Rough figures, taken from calculations and perturbed at random

1. corundum (Al2O3), aluminum-site gallium adjacent to an aluminum-site vacancy: approximate HSE06 (remark: Ga_Al–v_Al(+3) can rearrange into a lower defect; Ga_Al–v_Al can rearrange into a lower defect; v_Al(+2) can rearrange into a lower defect; the host may rearrange around v_Al(+2); v_Al can rearrange into a lower defect) complex binding energy ((Ga(Al)-V(Al))^••• formed from Ga(Al)^• + V(Al)^••, energy released on pairing) -0.22 eV
2. 3C-SiC, carbon-site nitrogen adjacent to carbon-site oxygen: approximate HSE06 complex binding energy (Fermi energy at the conduction band edge, energy released on pairing) -0.12 eV
3. polar orthorhombic HfO2, oxygen-vacancy-assisted migration of oxygen-site sulfur, +2 charge state: approximate r2SCAN migration barrier Em in the [0 0 1] direction 1.79 eV
4. Si, antimony-vacancy complex: approximate HSE06 complex binding energy (Fermi energy at the valence band edge, energy released on pairing) 0.11 eV